# Machine-learning estimates for possibly hypothetical materials

Compound, Space group, System, Functional, Result
tetragonal B2 Zr3 (100), "P4/mbm, tetragonal", -, ML-r²SCAN, work function 3.4 eV
Cl solute in Al at 600 K, -, -, ML-r²SCAN, free energy of segregation to grain boundaries -1.4 eV
monoclinic H14 O2 Te9, "P21, monoclinic", -, ML-r²SCAN+rVV10, bulk modulus 13 GPa
Li7O3, R-3m, (10-11) surface, an ML model of the study of adsorption in HSE06+D4 (starting from r²SCAN's structures), adsorption energy of H by HSE06+D4 -0.7 eV